compound	symmetry	method	cohesive energy including spin-orbit coupling [eV atom⁻¹]
Sr2Au4AlSn3	P-4m2	ML-DFT-r2SCAN	3.69
Mg3Be3ZnCdSe8	P2	ML-r2SCAN+rVV10	3.60
Rb3Ni3Au3Se2I20	C2/m	ML-r2SCAN+rVV10	2.27
Sr3PtO5	Immm	ML-DFT-r2SCAN	5.04
BaAu3Al2	Cmcm	ML-DFT-r2SCAN	4.05
KFrHgBr4	P21/m	ML-r2SCAN+rVV10	2.49
YNb	Pnma	ML-DFT-r2SCAN	5.11
Zr2Au3Al5	Cmc2_1	ML-DFT-r2SCAN	4.59
BaCu2InSn	Cmcm	ML-DFT-r2SCAN	3.30
Zr2Cu2SnSiP2	P-4m2	ML-DFT-r2SCAN	4.91
Fe5Hg2Bi	I4/mmm	ML-DFT-r2SCAN	2.95
ordered PtIn0.75Ga0.25	Pmm2	ML-DFT-r2SCAN	4.33
Na2CdGa2PdSe4	Fd-3m	ML-r2SCAN+rVV10	3.15
CaAsO2F	P2_1/m	ML-DFT-r2SCAN	4.88
Zr4Sb3	I-43d	ML-DFT-r2SCAN	5.06
YSr6Zr	Amm2	ML-DFT-r2SCAN	2.41
Ag2FeIO6	P2_1/c	ML-DFT-r2SCAN	3.51
Rb2NbPb2Br11	C2/m	ML-r2SCAN+rVV10	2.90
Tl2Mn2SbSe6	C2/m	ML-r2SCAN+rVV10	3.16
MgTcGaAl3	P63mc	ML-DFT-r2SCAN	3.78
Ti6Zn6As	Fd-3m	ML-DFT-r2SCAN	3.40
CuCo3Au2	P4/mmm	ML-DFT-r2SCAN	4.01
Al4SnS7	Pmn2_1	ML-DFT-r2SCAN	4.30
Hf7H7NS4W	P-1	ML-r2SCAN+rVV10	5.35